ONi2SnGe (P4/nmm)
functional: ML-r2SCAN
imaginary permittivity ε″ at 633 nm: 15.8

RhCu2 (P63/mmc, No. 194)
functional: ML-r2SCAN
imaginary permittivity ε″ at 633 nm: 25.5

PtPTe4 (P2/m, No. 10)
functional: ML-r2SCAN+rVV10
imaginary permittivity ε″ at 633 nm: 25.9

Lu2BeC2 (I4/mmm)
functional: ML-r2SCAN
imaginary permittivity ε″ at 633 nm: 11.4

SnPd6Hf (P4/mmm, No. 123)
functional: ML-r2SCAN
imaginary permittivity ε″ at 633 nm: 32.6

HgAs2 (I4/mmm, No. 139)
functional: ML-r2SCAN+rVV10
imaginary permittivity ε″ at 633 nm: 19.1

In3Zn4Sr2Ge (P-4m2, No. 115)
functional: ML-r2SCAN
imaginary permittivity ε″ at 633 nm: 17.7

ZnAuNb4C2 (P-6m2, No. 187)
functional: ML-r2SCAN
imaginary permittivity ε″ at 633 nm: 19.4

Mg4CaSi3 (P4/mmm, No. 123)
functional: ML-r2SCAN
imaginary permittivity ε″ at 633 nm: 16.3

AlSi (Cmc21, No. 36)
functional: ML-r2SCAN
imaginary permittivity ε″ at 633 nm: 16.7

MnHf4ZrN2 (P-6m2, No. 187)
functional: ML-r2SCAN
imaginary permittivity ε″ at 633 nm: 18.4

PdAg3La2Sb4 (P-4m2, No. 115)
functional: ML-r2SCAN
imaginary permittivity ε″ at 633 nm: 21.2